Estimates, from a fitted model

compound | ML-estimated refractive index
Nd<sub>0.3</sub>La<sub>0.7</sub>O<sub>0.7</sub>H<sub>1.6</sub> is 2.3
ZrTeO is 3.0
RbGaSe2O6 is 1.7
Y3SbO3 is 2.8
Al2SiO2.44F3.56H0.09 is 1.5
Ca<sub>3</sub>Te<sub>4</sub>GeBi<sub>2</sub>Se<sub>3</sub> is 3.7
Zn<sub>2</sub>Ca<sub>2</sub>As<sub>2</sub>O is 3.1
RbGaO2 is 1.7